Approximate values from a learned model for real and hypothetical materials:

crystal	space group	method	onset of direct absorption at 10 per μm [eV]
LuGaZrO5	C2/c	ML-r²SCAN shifted to the HSE06 gap	6.35
C₁₇H₁₅ClBr₂O₅	P1̄	ML-r²SCAN+rVV10 shifted to the HSE06 gap	4.23